A fitted model's guesses for materials that may not exist

At the ML-DFT-r2SCAN level, InZn2NaK4Te6 (space group P21, monoclinic) (temp. 300 K) shows an isotopically pure lattice thermal conductivity of 0.46 W/(m K). According to ML-r²SCAN+rVV10, VP2Se6 (space group P1, triclinic) has a κ_L (avg., isotopically pure, 300 K, r2SCAN-BTE) of 3.9 W/(m K).